ML-r2SCAN meta-GGA gives tetragonal In1 La2 Pd4 Sn3 in P-4m2, tetragonal a plasma energy of 4.4 eV.
ML-r²SCAN+rVV10 gives tetragonal Cu1 Ni11 Sn2 Te4 in P4mm, tetragonal a plasma energy of 3.2 eV.
ML-r2SCAN meta-GGA predicts that orthorhombic Ga1 Ta1 V1 in Imma, orthorhombic has a plasma energy of 3.4 eV.
ML-r2SCAN meta-GGA predicts that monoclinic Ag2 Pd5 Si3 in Cm, monoclinic has a plasma energy of 4.1 eV.
ML-r2SCAN meta-GGA gives MgZn6Ga2 in Immm a plasma energy of 7.1 eV.
ML-r²SCAN, from the Fermi surface predicts that monoclinic Ga16 Hg1 Na4 Rh1 in Cm, monoclinic has a mean plasma frequency of 3.7 eV.
ML-r2SCAN meta-GGA predicts that orthorhombic As1 Cu2 Mn2 Zr1 in Pnma, orthorhombic has a plasma energy of 1.8 eV.
ML-r2SCAN meta-GGA predicts that hexagonal Ga3 Mg3 Si2 Zn1 in P-62m, hexagonal has a plasma energy of 5.5 eV.